Machine-learning estimates, not calculations

Hf1 O2 in Pca2$_1$, $\mathrm{W_{i}}$ migration, polar orthorhombic, neutral charge state by surrogate r2SCAN meta-GGA => migration barrier 2.36 eV
O2 Zr1 in P4$_2$/nmc, $\mathrm{B_{i}}$ migration, tetragonal, 1- charge state by estimated HSE06 hybrid DFT => migration barrier 1.68 eV
O2 Ti1 in I4$_1$/amd, O-vacancy-assisted migration of O-site Cl, anatase, 1+ charge state by surrogate r2SCAN meta-GGA => migration barrier 2.67 eV
Ga1 Sb1, Ga-vacancy-assisted migration of Ga-site Cu, 1+ charge state by ML-estimated r2SCAN meta-GGA => migration barrier 1.42 eV
In1 P1, $\mathrm{Mn_{i}}$ migration, 1+ charge state by ML-predicted r2SCAN meta-GGA => migration barrier 0.91 eV
C in Fd$\bar{3}$m, $\mathrm{Ga_{i}}$ migration, diamond-cubic, neutral charge state by ML-predicted r2SCAN meta-GGA => migration barrier 2.95 eV
As1 Ga1, $\mathrm{W_{i}}$ migration, 3+ charge state by ML-r2SCAN meta-GGA => migration barrier 1.56 eV
Al2O3 in C2/m, Mn migration by the interstitial mechanism, θ-phase, charge +1 by surrogate HSE06 hybrid DFT => migration barrier 0.34 eV
Al1 As1, $\mathrm{Nb_{i}}$ migration, 3+ charge state by ML-estimated r2SCAN meta-GGA => migration barrier 1.71 eV
F3 Y1 in Pnma, $\mathrm{Pt_{i}}$ migration, orthorhombic, neutral charge state by estimated r2SCAN meta-GGA => migration barrier 1.09 eV
Cd1 Te1, Te-vacancy-assisted migration of Te-site N, neutral charge state by ML-predicted r2SCAN meta-GGA => migration barrier 1.77 eV
Ni, Ni-vacancy-assisted migration of Ni-site La by surrogate r2SCAN meta-GGA => migration barrier 1.73 eV